Surrogate-model predictions for materials that may not exist

ML-r2SCAN+rVV10 run on Nb₂O₅(111) (B-type pentoxide structure)–Ag(001) interface (remark: this method failed a lab check) finished: ideal work of separation (W_sep) = 0.71 J/m²
ML-r2SCAN+rVV10 run on SrHfO₃(001) (orthorhombic perovskite structure)–Au(001) interface (remark: this method failed a lab check) finished: ideal work of separation (W_sep) = 1.00 J/m²
ML-r2SCAN+rVV10 run on SrO(001) (rock salt structure)–Cu(001) interface (remark: this method failed a lab check) finished: ideal work of separation (W_sep) = 0.91 J/m²
ML-r2SCAN+rVV10 run on Ni₂Si(100) (Co2Si structure)–Mg(0001) interface (remark: this method failed a lab check) finished: ideal work of separation (W_sep) = 2.51 J/m²
ML-r2SCAN+rVV10 run on BeAl₂O₄(100) (olivine structure)–Sb(0001) interface (remark: this method failed a lab check) finished: ideal work of separation (W_sep) = 0.54 J/m²
ML-r2SCAN+rVV10 run on Al3Sc(111) on Sc2O3(110) (bixbyite structure) (remark: this method failed a lab check) finished: ideal work of separation (W_sep) = 1.14 J/m²
ML-r2SCAN+rVV10 run on Cd(0001) on Mo2N(100) (anti-anatase structure) (remark: this method failed a lab check) finished: ideal work of separation (W_sep) = 1.88 J/m²
ML-r2SCAN+rVV10 run on Ti-terminated Ti₃SiC₂(0001) (312 MAX structure)–TiN(001) interface (remark: this method failed a lab check) finished: ideal work of separation (W_sep) = 2.89 J/m²
ML-r2SCAN+rVV10 run on Pd(001) on HfO2(110) (polar orthorhombic hafnia structure) (remark: this method failed a lab check) finished: ideal work of separation (W_sep) = 1.71 J/m²
ML-r2SCAN+rVV10 run on HfN(001) (rock salt structure)–Ce(001) interface (remark: this method failed a lab check) finished: ideal work of separation (W_sep) = 2.41 J/m²
ML-r2SCAN+rVV10 run on Ga(010) on ZrC(110) (rock salt structure) (remark: this method failed a lab check) finished: ideal work of separation (W_sep) = 3.22 J/m²
ML-r2SCAN+rVV10 run on MgO(110) (rock salt structure)–Pt₃Sn(111) interface (remark: this method failed a lab check) finished: ideal work of separation (W_sep) = 1.93 J/m²
ML-r2SCAN+rVV10 run on Li₃PO₄(110) (lithiophosphate structure)–Ti(0001) interface (remark: this method failed a lab check) finished: ideal work of separation (W_sep) = 1.03 J/m²
ML-r2SCAN+rVV10 run on Sb(0001) on B-ended YB2(0001) (aluminium diboride structure) (remark: this method failed a lab check) finished: ideal work of separation (W_sep) = 1.63 J/m²
ML-r2SCAN+rVV10 run on TiN(001) on WO3(001) (monoclinic tungsten trioxide structure) (remark: this method failed a lab check) finished: ideal work of separation (W_sep) = 1.32 J/m²
ML-r2SCAN+rVV10 run on NiSi₂(111) (fluorite structure)–TiN(001) interface (remark: this method failed a lab check) finished: ideal work of separation (W_sep) = 1.54 J/m²
ML-r2SCAN+rVV10 run on Al-terminated Ti₂AlN(0001) (211 MAX structure)–Sb(0001) interface (remark: this method failed a lab check) finished: ideal work of separation (W_sep) = 0.83 J/m²
ML-r2SCAN+rVV10 run on YVO₄(100) (zircon structure)–CuZn(110) interface (remark: this method failed a lab check) finished: ideal work of separation (W_sep) = 0.61 J/m²
ML-r2SCAN+rVV10 run on N-terminated Ti₃AlN(001) (antiperovskite structure)–Zn(0001) interface (remark: this method failed a lab check) finished: ideal work of separation (W_sep) = 1.71 J/m²
ML-r2SCAN+rVV10 run on Ta-terminated Ta₂N(10−11) (ε-Fe2N structure)–Ir(111) interface (remark: this method failed a lab check) finished: ideal work of separation (W_sep) = 5.80 J/m²
ML-r2SCAN+rVV10 run on NbC(001) (rock salt structure)–Pd(111) interface (remark: this method failed a lab check) finished: ideal work of separation (W_sep) = 3.15 J/m²
ML-r2SCAN+rVV10 run on Sn-terminated Ti₂SnC(0001) (211 MAX structure)–Ir(111) interface (remark: this method failed a lab check) finished: ideal work of separation (W_sep) = 3.39 J/m²
ML-r2SCAN+rVV10 run on YTaO₄(010) (M′-fergusonite structure)–Cd(0001) interface (remark: this method failed a lab check) finished: ideal work of separation (W_sep) = 0.41 J/m²
ML-r2SCAN+rVV10 run on MgO(110) (rock salt structure)–Cu(111) interface (remark: this method failed a lab check) finished: ideal work of separation (W_sep) = 1.75 J/m²
ML-r2SCAN+rVV10 run on Sc(0001) on YB-ended YB2(11−21) (aluminium diboride structure) (remark: this method failed a lab check) finished: ideal work of separation (W_sep) = 3.10 J/m²
ML-r2SCAN+rVV10 run on Sc-terminated ScB₂(0001) (aluminium diboride structure)–Sn(100) interface (remark: this method failed a lab check) finished: ideal work of separation (W_sep) = 2.71 J/m²
ML-r2SCAN+rVV10 run on AlF₃(01−12) (rhombohedral trifluoride structure)–Hf(0001) interface (remark: this method failed a lab check) finished: ideal work of separation (W_sep) = 1.25 J/m²
ML-r2SCAN+rVV10 run on OsB₂(110) (ruthenium diboride structure)–Pb(001) interface (remark: this method failed a lab check) finished: ideal work of separation (W_sep) = 1.51 J/m²
ML-r2SCAN+rVV10 run on SiO₂(001) (α-cristobalite structure)–RuAl(110) interface (remark: this method failed a lab check) finished: ideal work of separation (W_sep) = 2.06 J/m²
ML-r2SCAN+rVV10 run on Mo₂C(101) (ζ-Fe2N structure)–Ni(111) interface (remark: this method failed a lab check) finished: ideal work of separation (W_sep) = 4.09 J/m²
ML-r2SCAN+rVV10 run on In₂O₃(110) (bixbyite structure)–Cu(111) interface (remark: this method failed a lab check) finished: ideal work of separation (W_sep) = 1.58 J/m²
ML-r2SCAN+rVV10 run on Ca-terminated CaTiO₃(010) (orthorhombic perovskite structure)–Sc(0001) interface (remark: this method failed a lab check) finished: ideal work of separation (W_sep) = 1.88 J/m²